RhN gate on amorphous Al2O3 by ML-r²SCAN (remark: a learned potential made the glass; this method failed a lab check) -> effective work function 4.41 eV
β-Ga2O3/β-AlGaO3 on β-AlScO3(001) by an ML model of a dielectric-dependent hybrid + SOC (remark: this method failed a lab check) -> electron barrier from the first layer into the second 1.05 eV
tetragonal Sr3ZrZn4 in P4/mmm, #123 by ML-r²SCAN -> plasma frequency 3.47 eV
monoclinic Sr3AlP3 in P2_1/c, #14, Sr_Al by ML-HSE (remark: further charges may be stable) -> transition level above valence band (0/-1) 0.41 eV
hexagonal Ba3Fe2RhO9 in P6_3mc, #186, Va_Ba migration, ion charge: 2, path: the easiest by ML-HSE06 on a learned potential's paths -> migration barrier 2.37 eV
melt-quenched amorphous Sb–Se (35 at.% Sb and 65 at.% Se) by ML-r²SCAN+D3 (remark: a learned potential made the glass) -> formation energy -0.15 eV/atom
orthorhombic Ne3Zn2AsP7 in Pccn, #56 by ML-r²SCAN -> static permittivity 9.2
LiPO2(SO4)·H2O in P212121 by ML-r²SCAN -> predicted band gap 6.72 eV